Estimates, from a fitted model

Columns: ML-estimated linear thermal expansion coefficient [×10⁻⁶ K⁻¹]; ML-estimated bulk modulus [GPa]
Sn(WO₄)₂: -6.0 71
Ce₂W₄O₁₁: 7.2 156
Zn₂FeH₆: 22.4 73
V₄FeO₁₁: 6.8 72
Li₉C₂: 28.2 27.7
Ba₂TbCd₄Sb₅: 15.6 40.3
Hf₂AlC₀.₅N₀.₅: 7.1 160
Yb₂Te₃: 14.9 48.1
ZrAg₂Se₃ (space group P2₁/m, no. 11): 13.6 47.1
Mg₀.₉₈Pt₀.₀₂: 24.5 37.5
Co₀.₂₂Zn₀.₇₈O: 7.1 144
Mn0.03Pt0.97: 8.9 283
Zr₀.₉₄Hf₀.₀₆: 6.4 93
Lu₀.₈₈V₀.₁₂: 9.7 52
Mo₀.₄₄V₀.₅₆: 7.5 218
B₄Ni₃: 9.8 241